Estimates from a network trained on simulations for possibly hypothetical materials (not simulated directly).

ML-DFT-HSE06 run on NaBa3Ca6Gd3PtTe12 [P1, no. 1] finished: estimated electronic band gap = 0.61 eV
ML-DFT-r2SCAN run on Hf2SiN4 [Fd-3m, no. 227], Hf_Si + Si_Hf antisite pair, charge: 0 finished: formation energy of a close antisite pair = 0.35 eV